Formula	Space group	Case	Method	Remark	Result
RbCu2PSe4	P3121	-	ML-HSE06	-	predicted energy gap 1.97 eV
junction between LaLuO3 and Ba0.5Pb0.5ZrO3 on Sr0.5Pb0.5Hf0.75Sn0.25O3(001)	-	-	an ML model of a dielectric-dependent hybrid+SOC	this method failed a lab check	conduction band discontinuity ΔEc (positive if higher in Ba0.5Pb0.5ZrO3) -2.31 eV
CaTi4As5(100) surface	Immm	-	an ML model of the study of adsorption in HSE06+D4 (starting from r²SCAN's structures)	-	energy of adsorption of CO from the D4-corrected HSE06 hybrid functional -1.06 eV
SrLaAlTcO6	R-3	-	ML-r2SCAN	-	static relative permittivity 24.1
LiSrPrTeO6	P4/mmm	-	ML-r2SCAN	-	formation enthalpy -2.48 eV per atom
Pd5H4S2(001) surface	I4/mmm	-	ML-r2SCAN	-	E_vac − EF 5.30 eV
Ir7InSb2(103) surface	I4/mmm	-	an ML model of the study of adsorption in HSE06 (starting from r²SCAN's structures)	-	HSE06 adsorption energy of H -0.81 eV
I-42d MgGeAs2(110) on P4/nmm SrHBr(001)	-	-	ML-r²SCAN+rVV10 with HSE06 band edges	-	valence band discontinuity ΔEv (positive if higher in MgGeAs2) 1.79 eV
Nd3AlO6	Cmc2_1	oxygen vacancy defect, in the growth regime where the defect forms most readily	ML-r²SCAN with HSE06 band edges	further charges may be stable	formation energy with the Fermi level at midgap -0.66 eV
CdTe	P6_3mc	interstitial zinc atom	an ML model of the study of a defect (r²SCAN, against HSE06's band edges)	further charges may be stable	mid-gap defect formation energy in the most favourable chemical-potential limit 1.32 eV
Ba4MnNi2PtSe12	Fm-3m	-	ML-r2SCAN	-	bulk modulus B 54 GPa
Pt3Sn(111)/MoSi2N4 monolayer contact	-	-	ML-r²SCAN+rVV10	-	unrelaxed W_sep 0.47 J m-2